Neural-network predictions for materials that may not exist (not simulated directly):

We ran ML-r²SCAN on BaGeSi3O9 (#188) and found that its average linear thermal expansion coefficient at 300 K is 3.3 ppm/°C.

We ran ML-r²SCAN on C12H12N2 (#2) and found that its direction-averaged phonon thermal conductivity of the isotopically pure crystal at 300 K from the Boltzmann transport equation with r2SCAN is 2.03 W/m-K.

When a H interstitial defect in scandium aluminate (#161) is calculated with an ML model of the study of a defect (r2SCAN, against HSE06's band edges) (remark: further charges may be stable), the formation energy of the defect with the Fermi level at mid-gap, under growth conditions that favour it is 1.54 eV.

When LiZnSb (P63mc) is calculated with ML-r²SCAN, the static εr is 24.6.

When Hf(0001) on LaPO4(001) (monazite structure) is calculated with ML-r2SCAN+rVV10 with HSE06 band edges, the Schottky barrier height for electrons is 2.38 eV.

When a film of chromium(110) on rock salt-structured scandium nitride (001) is calculated with ML-r2SCAN+rVV10 with HSE06 band edges, the Schottky barrier height for electrons is -0.37 eV.

When NbSrCsSe4 (#11) is calculated with ML-r2SCAN+rVV10, the electron effective mass m* is 1.45 m₀.

When Sm replacing Mg in Al2MgC2 (#164) is calculated with ML-r2SCAN with HSE06 band edges (remark: further charges may be stable; 4f levels left out), the (+/0) donor level above the valence band is 2.23 eV.